Machine-learning estimates, not calculations

At the ML-predicted r2SCAN+rVV10 level, orthorhombic PbCl₂(001) on top of tetragonal Sr₂TiO₄(001) shows an ideal work of separation of 0.57 J m-2.

According to ML-predicted r2SCAN+rVV10, orthorhombic Ca₂Al₂O₅(010) on top of rhombohedral PrAlO₃(101̄4) has an ideal work of separation of 2.69 J m-2.

According to ML-predicted r2SCAN+rVV10, hexagonal TiB₂(0001) on top of tetragonal Si₃Ge(210) [diamond structure (310)] (remark: this method failed a lab check: work of separation) has an ideal work of separation of 3.95 J m-2.

According to ML-predicted r2SCAN+rVV10, P63/mmc Zr(0001) on R-3m Al4C3(0001) (remark: this method failed a lab check: work of separation) has an ideal work of separation of 3.04 J m-2.

According to ML-predicted r2SCAN+rVV10, rhombohedral PtCoO₂(011̄2) on top of tetragonal TiAlN₂(001) [rock salt (100)] has an ideal work of separation of 2.78 J m-2.

At the ML-predicted r2SCAN+rVV10 level, the interface between Pd(111) and Y-terminated YB₂(112̄1) (remark: this method has passed no lab check, and failed one on pairs that react) shows an ideal work of separation of 3.3 J m-2.

At the ML-predicted r2SCAN+rVV10 level, orthorhombic AlInN₂(100) [wurtzite (11-20)] on top of trigonal CaZn₂As₂(101̄1) shows an ideal work of separation of 1.39 J m-2.

At the ML-predicted r2SCAN+rVV10 level, Fd-3m ZnCr2O4(100) on P4/nmm SnO(001) shows an ideal work of separation of 0.84 J m-2.